Machine-learning estimates, not calculations

Formula  Space group  System  Functional  Result
hexagonal BN  -  vacancy of N next to interstitial Ni  surrogate HSE06  charge-conserving binding energy for v_N(0) + Ni_i(0) → v_N–Ni_i(0) 2.89 eV
anatase TiO2  -  nearest-neighbour pair of one S atom in place of a host O atom and the Sn-on-Ti substitution  ML-predicted HSE06  binding energy for all-neutral constituents 0.07 eV
wurtzite AlN  -  Be_Al-W_Al pair  ML-estimated HSE06  binding energy (positive if they attract) (Be_Al(-1) + W_Al(+3) → Be_Al–W_Al(+2)) 1.63 eV
cubic GaAs  -  Ti on the Ga sublattice and C substituting for As side by side  ML-predicted HSE06  binding energy (positive if they attract) (Fermi level at the conduction band's bottom) 0.07 eV
β-Ga2O3  C2/m  interstitial O next to substitutional C on the O site  surrogate HSE06  binding energy at E_F = the conduction band's bottom 0.32 eV
α-Al2O3  R-3c  B on Al's site next to O on Al's site  ML-predicted HSE06  pair binding energy at total charge -2 1.17 eV
monoclinic ZrO2  -  molybdenum at a zirconium site next to a Li_i interstitial  ML-predicted HSE06  stabilization energy of the pair in Mo_Zr(-1) + Li_i(+1) → Mo_Zr–Li_i(0) 0.45 eV
monoclinic HfO2  -  Ba on Hf's site next to La on Hf's site  surrogate HSE06  binding energy of the pair in charge state 0 0.7 eV